1. Sr₀.₅Ca₀.₅SnO₃/SrSnO₃ heterojunction (substrate: CaZrO₃(001)): an ML model of a dielectric-dependent hybrid with spin–orbit coupling (remark: this method failed a lab check) electron barrier from the first layer into the second -0.17 eV
2. β-(Al₀.₂₅Ga₀.₇₅)₂O₃/β-(Al₀.₆₂₅Ga₀.₃₇₅)₂O₃ heterojunction (substrate: β-Al₀.₇₅In₀.₂₅GaO₃(2̄01)): an ML model of a dielectric-dependent hybrid with spin–orbit coupling (remark: this method failed a lab check) electron barrier from the first layer into the second 0.69 eV
3. LaYO₃/Ba₀.₅Sr₀.₅Zr₀.₂₅Sn₀.₇₅O₃ heterojunction (substrate: BiIn₀.₅Y₀.₅O₃(001)): an ML model of a dielectric-dependent hybrid with spin–orbit coupling (remark: this method failed a lab check) electron barrier from the first layer into the second -2.63 eV
4. K₀.₅Na₀.₅NbO₃/BiIn₀.₅Y₀.₅O₃ heterojunction (substrate: BaSnO₃(001)): an ML model of a dielectric-dependent hybrid with spin–orbit coupling (remark: this method failed a lab check) electron barrier from the first layer into the second 1.49 eV
5. Sr₀.₅Pb₀.₅SnO₃/BaGeO₃ heterojunction (substrate: SrHfO₃(001)): an ML model of a dielectric-dependent hybrid with spin–orbit coupling (remark: this method failed a lab check) electron barrier from the first layer into the second -1.84 eV
6. β-(Al₀.₆₂₅Ga₀.₃₇₅)₂O₃/β-Al₁.₂₅In₀.₅Ga₀.₂₅O₃ heterojunction (substrate: β-Al₁.₂₅Ga₀.₇₅O₃(001)): an ML model of a dielectric-dependent hybrid with spin–orbit coupling (remark: this method failed a lab check) electron barrier from the first layer into the second -0.87 eV
7. La₀.₅Bi₀.₅Al₀.₇₅Sc₀.₂₅O₃/AgTaO₃ heterojunction (substrate: LSAT(001)): an ML model of a dielectric-dependent hybrid with spin–orbit coupling (remark: this method failed a lab check) electron barrier from the first layer into the second -0.60 eV
8. Sr₀.₅Pb₀.₅Zr₀.₂₅Ge₀.₇₅O₃/PbTiO₃ heterojunction (substrate: CaZr₀.₇₅Hf₀.₂₅O₃(001)): an ML model of a dielectric-dependent hybrid with spin–orbit coupling (remark: this method failed a lab check) electron barrier from the first layer into the second -0.80 eV
9. β-AlIn₀.₅Ga₀.₅O₃/β-Al₁.₅In₀.₂₅Ga₀.₂₅O₃ heterojunction (substrate: β-Al₁.₂₅Ga₀.₇₅O₃(001)): an ML model of a dielectric-dependent hybrid with spin–orbit coupling (remark: this method failed a lab check) electron barrier from the first layer into the second 0.89 eV
10. SrSnO3/KTaO3 on KTaO3(001): an ML model of a dielectric-dependent hybrid with spin–orbit coupling (remark: this method failed a lab check) electron barrier from the first layer into the second -0.32 eV
11. Y₀.₅Bi₀.₅ScO₃/SrSnO₃ heterojunction (substrate: LaAl₀.₇₅Sc₀.₂₅O₃(001)): an ML model of a dielectric-dependent hybrid with spin–orbit coupling (remark: this method failed a lab check) electron barrier from the first layer into the second -1.15 eV
12. β-Ga2O3/β-Al0.25Ga1.75O3 on β-Al1.25In0.25Ga0.5O3(001): an ML model of a dielectric-dependent hybrid with spin–orbit coupling (remark: this method failed a lab check) electron barrier from the first layer into the second 0.20 eV